Estimates for ideal, clean interfaces

According to ML-estimated r2SCAN+rVV10, a film of orthorhombic TiGe2(001) on trigonal SiTe2(10-10) has a separation work of 1.2 J/m^2. According to ML-estimated r2SCAN+rVV10, a film of fcc Ni(100) on tetragonal CuAl2(110) has a separation work of 4.5 J/m^2.